Rough figures, taken from calculations and perturbed at random.

Our approximate DFT-r2SCAN estimate of the 3D migration energy E_m (upper bound) for migration of the carbon interstitial in aluminum nitride (#186, wurtzite, q = +2) is 2.3 eV.
For Ar migration by the interstitial mechanism in InGaAs2 (P-4m2, ordered zinc-blende, charge 0) (remark: In r2SCAN, at the highest saddle, a mostly filled level lies 0.19 eV above the host's conduction edge, so with that method's gap the defect may not hold this charge there), we find the approximate DFT-HSE06 2D migration barrier in the (0 0 1) plane to be about 1.11 eV.
Approximate DFT-HSE06 | the Si/Si0.75Ge0.25(001) heterostructure with Pb replacing an interfacial Ge or Si atom (1.66×10¹⁴/cm²) (remark: the alloy is an ordered stand-in) | E(solute in Si) − E(solute in Si0.75Ge0.25) | about -0.1 eV
In the approximate DFT-r2SCAN description of migration of the In_Ag–Vac_Ag pair in silver (#225, fcc), the monovacancy formation energy is 0.29 eV.
The energy of the highest-lying transition state in which the impurity atom moves that approximate DFT-HSE06 assigns to migration of the Sn_Zn–Vac_Zn pair in zinc telluride (#216, zinc-blende, q = 0) is about 1.38 eV.
Next is a LaPd5/gallium nitride (10-10) Schottky contact (remark: this method failed its lab check), where approximate r2SCAN with HSE06 band edges puts the n-type Schottky barrier at 1.09 eV.
The approximate DFT-r2SCAN barrier height for electrons going from GaN to AlN for the AlN/GaN(0001) heterojunction is about 1.48 eV.
With exchange and correlation described by approximate DFT-r2SCAN, the transition level (3+/+) above E_v for the Zn_Ga-S_O associate in monoclinic gallium(III) oxide is 0.74 eV.
Note on GaTe on BiTeI (remark: this method failed a lab check: barrier for holes): barrier height for holes going from BiTeI to GaTe with approximate r2SCAN+rVV10 with HSE06 band edges is about -0.45 eV.
For a system consisting of S on O's site next to a vacancy of Hf in monoclinic HfO2 (P21/c) (remark: S_O–v_Hf can rearrange into a lower defect), the approximate DFT-r2SCAN metastable transition level (3-/4-) above E_v is about 2.55 eV.
Question: For In on Ga's site next to Ti on Ga's site in β-Ga2O3 (C2/m), what is the E_b (In_Ga^0 + Ti_Ga^+ → (In_Ga–Ti_Ga)^+, positive means attraction) in approximate DFT-HSE06? Answer: about 0.3 eV.
This section concerns the H_i-F_O associate in HZO (#7, chemically ordered alloy), whose E_b (F_O^+ + H_i^- → (F_O–H_i)^0, positive means attraction) in approximate DFT-r2SCAN is 0.38 eV.
The predicted barrier height for electrons going from AlAs0.0625P0.9375 to In0.3125Al0.6875P for the junction between AlAs1−xPx (x = 0.9375) and InxAl1−xP (x = 0.3125), coherently strained to (001)-oriented AlP, using approximate HSE06 with spin–orbit coupling, is 0.37 eV.
